Ra₄Mg₂B₃Ge₉O₁₅N₉ in #146; ML-DFT-HSE06; ε∞ 3.29
amorphous Ge38Si6Sb14Se34Te8; an ML model of a learned potential; density ρ 4.78 g cm⁻³
Sr₂Mg₂GeSi in #99, Cu replacing Si (CuSi); ML-DFT-HSE06 (remark: further charges may be stable); acceptor level (0/-) above Ev 0.21 eV
CsMo(PO₄)₂ in #2; ML-r2SCAN+U; predicted band gap Eg 1.54 eV